Estimates, from a fitted model

Columns: ML-estimated elastic constant C13 [GPa]; ML-estimated Debye temperature [K]; ML-estimated coefficient of thermal conductivity [W/m·K]; ML-estimated compression modulus [gigapascals]; ML-estimated volume per atom V₀ [Å³ per atom]
MgMn$_{2}$: 34.4, 410, 11, 84, 15.19
LaEuO$_{3}$: 82, 360, 3.5, 127, 15.61
NbSi$_{1.98}$Ge$_{0.02}$: 86, 680, 26, 190, 14.58
EuCd$_{2}$Au$_{2}$: 63, 150, 27, 63, 23.1
Zr4PbS9: 23.1, 250, 1.7, 46.6, 23.4
AgIn$_{5}$O$_{8}$: 116, 370, 6.6, 160, 13.26
NdSm$_{2}$Al$_{3}$O$_{9}$: 106, 590, 4.4, 190, 10.70
CdSi$_{2}$: 48.4, 340, 18, 69, 20.5
CeNiIn5: 52, 230, 33, 74, 23.0
LiGdF$_{4}$: 57, 360, 4.3, 78, 12.32
La$_{2}$SeF$_{4}$ (space group R$\bar{3}$m, #166): 45.9, 320, 3.0, 82, 17.00
GaO: 61, 370, 20, 95, 14.67
CdZn2: 45.2, 270, 100, 56, 17.34
CeNi$_{9}$As$_{6}$SO$_{25}$: 77, 450, 3.1, 109, 11.77
GeC: 73, 740, 536, 198, 11.92
Ge$_{3}$P$_{4}$ (space group P6$_{3}$/m, #176): 29.0, 350, 10, 53, 21.1